Machine-learning estimates, not calculations

zinc-blende GaAs (F-43m), Mg on Ga's site next to interstitial Cl
functional: surrogate HSE06
binding energy (positive if they attract) (between neutral defects): 1.5 eV

wurtzite GaN (P63mc), W on Ga's site next to interstitial F
functional: ML-estimated HSE06
binding energy (positive if they attract) (between neutral defects): 3.15 eV

rock-salt MgO (Fm$\bar{3}$m, #225), diffusion of Mg-site Mn via Mg vacancies, charge state -2
functional: estimated r²SCAN
migration barrier: 1.99 eV

β-Si$_{3}$N$_{4}$ (P6$_{3}$/m, #176), C dopant on a Si site neighboring a B dopant on a Si site
functional: ML-HSE06
remark: shallow levels aren't counted
transition level above valence band (-1/-2): 4.54 eV

diamond-cubic Ge, Pd at a substitutional site neighboring Ga at a substitutional site
functional: surrogate HSE06
remark: shallow levels aren't counted
transition level below conduction band (0/-1): 0.42 eV

bixbyite In2O3 (Ia-3), Ge on In's site next to interstitial Cu
functional: estimated HSE06
binding energy (positive if they attract) (Ge_In(+1) + Cu_i(+1) → Ge_In–Cu_i(+2)): -0.02 eV

zinc-blende ZnS (F$\bar{4}$3m, #216), diffusion of interstitial Sn, charge state +2
functional: estimated r²SCAN
migration barrier: 1.02 eV

theta-Al$_{2}$O$_{3}$, vanadium at an interstitial site neighboring a Re dopant on an Al site
functional: estimated HSE06
binding energy (positive if they attract) (Re_Al(0) + vanadium_i(0) → Re_Al–vanadium_i(0)): 1.59 eV

wurtzite AlN (P6$_{3}$mc, #186), diffusion of interstitial Cd, charge state +2
functional: ML-HSE06
migration barrier: 0.98 eV

4H-SiC (P6$_{3}$mc, #186), diffusion of interstitial Sn, charge state +4
functional: ML-estimated r²SCAN
migration barrier: 3.59 eV

monoclinic ZrO$_{2}$, Y dopant on a Zr site neighboring a B dopant on a Zr site
functional: ML-estimated HSE06
binding energy (positive if they attract) (between neutral defects): 1.56 eV

cubic BN, Si dopant on a B site neighboring a Fe dopant on a B site
functional: ML-predicted HSE06
binding energy (positive if they attract) (Fe_B(-1) + Si_B(0) → Fe_B–Si_B(-1)): 1.09 eV

bixbyite Sc$_{2}$O$_{3}$ (Ia$\bar{3}$, #206), diffusion of interstitial S, charge state 0
functional: ML-predicted r²SCAN
migration barrier: 1.37 eV

tetragonal SrTiO$_{3}$ (I4/mcm, #140), vanadium at an interstitial site neighboring a Hf dopant on a Sr site
functional: ML-estimated HSE06
binding energy (positive if they attract) (Hf_Sr(+2) + vanadium_i(+2) → Hf_Sr–vanadium_i(+4)): 0.21 eV

zinc-blende ZnTe (F$\bar{4}$3m, #216), diffusion of interstitial Cu, charge state +2
functional: ML-r²SCAN
migration barrier: 0.36 eV

molybdenite (MoS$_{2}$) (P6$_{3}$/mmc, #194), Zn dopant on a Mo site neighboring a Ga dopant on a Mo site
functional: ML-estimated HSE06
binding energy (positive if they attract) (Ga_Mo(0) + Zn_Mo(0) → Ga_Mo–Zn_Mo(0)): 0.69 eV

rutile (TiO$_{2}$), native Ti interstitial neighboring Be at an interstitial site
functional: ML-predicted HSE06
remark: shallow levels aren't counted
transition level below conduction band (+4/+2): 0.37 eV

zircon-type ZrSiO$_{4}$, W dopant on a Si site neighboring a Ta dopant on a Zr site
functional: surrogate HSE06
remark: shallow levels aren't counted
transition level above valence band (-2/-3): 6.34 eV

monoclinic HfO2 (P21/c), Nb on Hf's site next to W on Hf's site
functional: ML-estimated HSE06
binding energy (positive if they attract) (Nb_Hf(0) + W_Hf(0) → Nb_Hf–W_Hf(0)): 0.05 eV

rhombohedral LaAlO$_{3}$ (R$\bar{3}$c, #167), diffusion of interstitial Cr, charge state +2
functional: surrogate r²SCAN
migration barrier: 1.7 eV

rutile SnO2 (P42/mnm), Y on Sn's site next to interstitial Be
functional: surrogate HSE06
binding energy (positive if they attract) (between neutral defects): 3.43 eV

bcc Nb (Im$\bar{3}$m, #229), diffusion of interstitial He
functional: ML-predicted r²SCAN
migration barrier: 0.32 eV

diamond cubic Si (Fd$\bar{3}$m, #227), Mn at an interstitial site neighboring Zn at a substitutional site
functional: estimated HSE06
binding energy (positive if they attract) (Zn_Si(-2) + Mn_i(+1) → Zn_Si–Mn_i(-1)): 1.5 eV

cubic GaP, N at an interstitial site neighboring a Cd dopant on a Ga site
functional: surrogate HSE06
binding energy (positive if they attract) (between neutral defects): 1.11 eV